compound; space group; functional; interband imaginary permittivity ε″ at 3 eV
AsHf9Se6Te4; Pbam; ML-r2SCAN; 7.6
Hf3In2Ti3; P-62m; ML-r2SCAN; 13
Mg5Rh4; C2/m; ML-r2SCAN; 10
GeSc3Te2; C2/m; ML-r2SCAN; 10
CuInPdRh; F-43m; ML-r2SCAN; 10
Al3Au6Mg3Mn2Zn3; P3m1; ML-r2SCAN; 12
ZrRh4Mn2Ga; P4/mmm; ML-r2SCAN; 17
Ag6GaAl; P4/mmm; ML-r2SCAN; 5.7